Estimates, from a fitted model

For each compound: ML-estimated band gap E_g [electronvolts]; ML-estimated melting point [kelvin]; ML-estimated average volume per atom [Å³ per atom]
La2MnNiSe6: 0.51 1300 22.7
Cd2GaGdSe5: 2.09 1300 25.8
Cs3Cr2P3S12: 1.68 1000 27.0
O25P6Sb3V: 2.75 1200 13.12
CoI4O8P6: 2.59 630 22.5
Cd0.97Ba0.03SeO3: 4.37 1100 14.42
ZnS0.98Te0.02 (F-43m): 3.53 1900 20.0
InP0.8Sb0.2: 0.91 1100 27.0
BaTb0.92Sm0.08CuS3: 2.27 1600 23.2
CuI4O12Pd: 1.95 700 14.77
AgGaS4Zn2: 2.81 1500 20.5
AgCl0.75F0.25: 2.99 690 20.0
GeS2Sr2Te2: 1.49 1300 29.1
Sb2O0.1Se2.9: 1.14 820 26.9
B3Br15Rb2Se: 2.64 450 31.8
Bi0.6Sb1.4Te2S: 0.33 890 30.0